Rough figures, taken from calculations and perturbed at random.

The approximate r²SCAN number for the upper bound on the migration barrier (in all three dimensions) of F migration by the interstitial mechanism in GeO2 (P3121, α-quartz, charge +1) is about 1.27 eV.
The upper bound on the migration barrier (in all three dimensions) obtained with approximate r²SCAN for interstitial Fe diffusion in ordered zincblende In$_{0.5}$Ga$_{0.5}$As (charge state +1, unpaired electrons: 3) (remark: The search reached its limit of time before it had tried every likely hop, so a lower path is likelier than usual) is about 0.66 eV.
In the approximate r²SCAN description of In migration by the vacancy mechanism in Ga2O3 (C2/m, β-phase, on Ga's site, paired with a vacancy of Ga, charge -3) (remark: The r2SCAN search in the smaller supercell gave a path whose top lies 0.4 eV above this path's highest saddle in that same cell), the upper bound on the migration barrier (within the (0 0 1) plane) is about 2.69 eV.
Here the upper bound on the migration barrier (in all three dimensions) for P migration by the interstitial mechanism in WSe2 (P63/mmc, bulk 2H, charge +1) (remark: r2SCAN's barrier changed by +0.12 eV from the smaller supercell to the larger, so it may not be converged in the cell's size; At the lowest form or the saddle a carrier is only weakly bound, and spreads over much of the supercell) is given by approximate r²SCAN as 2.13 eV.
The table lists the approximate r²SCAN upper bound on the migration barrier (in all three dimensions) for diffusion of the In$_{\mathrm{Al}}$-V$_{\mathrm{Al}}$ complex in θ-Al$_2$O$_3$ (charge state -3) as 3.1 eV.
Estimated upper bound on the migration barrier (within the (1 0 0) plane) for diffusion of the Ti$_{\mathrm{Zr}}$-V$_{\mathrm{Zr}}$ complex in monoclinic O$_2$Zr (charge state -4) (approximate r²SCAN): about 2.2 eV.
For interstitial Pt diffusion in ordered zincblende In$_{0.5}$Ga$_{0.5}$As (charge state +1, unpaired electrons: 1) (remark: The search reached its limit of time before it had tried every likely hop, so a lower path is likelier than usual), the upper bound on the migration barrier (in all three dimensions) expected from approximate r²SCAN is about 0.89 eV.
With the approximate r²SCAN functional, the upper bound on the migration barrier (in all three dimensions) for interstitial Ru diffusion in zircon-type HfO$_4$Si (charge state +2) (remark: At the highest saddle the closed shell isn't the lowest electronic state; If the spin changes on the way, to 2 unpaired electrons, the barrier in r2SCAN could be as low as 1.84 eV; If the spin changes on the way, to 2 unpaired electrons, the barrier in HSE06 could be as low as 1.96 eV) works out to 4.3 eV.
The approximate r²SCAN data give the upper bound on the migration barrier (in all three dimensions) for interstitial Ga diffusion in rutile O$_2$Sn (charge state +3) as about 2.02 eV.
Approximate r²SCAN | interstitial Al diffusion in GaN (charge state +3) | upper bound on the migration barrier (in all three dimensions) | 1.54 eV
In this work, the upper bound on the migration barrier (in all three dimensions) for interstitial Si diffusion in bulk 2H-Se$_2$W (charge state +2) at the approximate r²SCAN level is about 2.06 eV.
For the upper bound on the migration barrier (in all three dimensions) of diffusion of the Sc$_{\mathrm{Ga}}$-V$_{\mathrm{Ga}}$ complex in GaN (charge state -3), approximate r²SCAN yields about 2.72 eV.
With exchange and correlation described by approximate r²SCAN, the upper bound on the migration barrier (in all three dimensions) for Fe migration by the interstitial mechanism in LaAlO3 (R-3c, rhombohedral, charge +3, unpaired electrons: 3) is 2.48 eV.
